# Surrogate-model predictions for possibly hypothetical materials

Zn4Ca5Ti (space group P4/mmm) by ML-r2SCAN meta-GGA -> resistivity times mean free path along best axis 14.4 ×10⁻¹⁶ Ω m²
Zn2CaGe2 (space group I4/mmm) by ML-r2SCAN meta-GGA -> resistivity times mean free path along best axis 18.0 ×10⁻¹⁶ Ω m²
Cr2S (space group C2/m) by ML-r²SCAN+rVV10 -> resistivity times mean free path along best axis 24.6 ×10⁻¹⁶ Ω m²
SnAl6AgCa2 (space group P-4m2) by ML-r2SCAN meta-GGA -> resistivity times mean free path along best axis 18.4 ×10⁻¹⁶ Ω m²
GaCuZr (space group P-6m2) by ML-r2SCAN meta-GGA -> resistivity times mean free path along best axis 11.9 ×10⁻¹⁶ Ω m²
CoIrBe2 (space group C2/m) by ML-r2SCAN meta-GGA -> resistivity times mean free path along best axis 8.3 ×10⁻¹⁶ Ω m²
Ca4La2Ag2Te11Pb2 (space group P-3m1) by ML-r²SCAN+rVV10 -> resistivity times mean free path along best axis 36.7 ×10⁻¹⁶ Ω m²
Ag2IrBa8 (space group C2/m) by ML-r2SCAN meta-GGA -> resistivity times mean free path along best axis 45.0 ×10⁻¹⁶ Ω m²
La6Ru2Mg (space group C2/m) by ML-r2SCAN meta-GGA -> resistivity times mean free path along best axis 19.2 ×10⁻¹⁶ Ω m²
Sr7Mn5B12Ir13 (space group Cc) by ML-r2SCAN meta-GGA -> resistivity times mean free path along best axis 39.8 ×10⁻¹⁶ Ω m²
RhAg2Ga4 (space group I4/mmm) by ML-r2SCAN meta-GGA -> resistivity times mean free path along best axis 10.6 ×10⁻¹⁶ Ω m²
Sn2Pd5Y (space group Immm) by ML-r2SCAN meta-GGA -> resistivity times mean free path along best axis 13.1 ×10⁻¹⁶ Ω m²
Co5Ga5In16U2 (space group Ibam) by ML-r2SCAN meta-GGA -> resistivity times mean free path along best axis 26.6 ×10⁻¹⁶ Ω m²
GaIn3Ge (space group P-1) by ML-r2SCAN meta-GGA -> resistivity times mean free path along best axis 11.3 ×10⁻¹⁶ Ω m²
YScFe2CoIr (space group Cm) by ML-r2SCAN meta-GGA -> resistivity times mean free path along best axis 16.3 ×10⁻¹⁶ Ω m²
Nb2YScSi2 (space group P4mm) by ML-r2SCAN meta-GGA -> resistivity times mean free path along best axis 17.8 ×10⁻¹⁶ Ω m²
OsZr2V (space group P4/mmm) by ML-r2SCAN meta-GGA -> resistivity times mean free path along best axis 14.6 ×10⁻¹⁶ Ω m²
OsRuB2 (space group Pmm2) by ML-r2SCAN meta-GGA -> resistivity times mean free path along best axis 7.8 ×10⁻¹⁶ Ω m²
Sc6CuS4 (space group Cmcm) by ML-r2SCAN meta-GGA -> resistivity times mean free path along best axis 18.6 ×10⁻¹⁶ Ω m²
PdCu (space group Pmma) by ML-r²SCAN+rVV10 -> resistivity times mean free path along best axis 8.6 ×10⁻¹⁶ Ω m²
Mg5Ag4In4 (space group I4/mmm) by ML-r2SCAN meta-GGA -> resistivity times mean free path along best axis 11.2 ×10⁻¹⁶ Ω m²
HfITe2 (space group P6_3/mmc) by ML-r²SCAN+U -> resistivity times mean free path along best axis 20.1 ×10⁻¹⁶ Ω m²
Er4Mg3Si2 (space group P2/m) by ML-r2SCAN meta-GGA -> resistivity times mean free path along best axis 21.3 ×10⁻¹⁶ Ω m²
CuFe9Ta2 (space group P4/mmm) by ML-r2SCAN meta-GGA -> resistivity times mean free path along best axis 15.1 ×10⁻¹⁶ Ω m²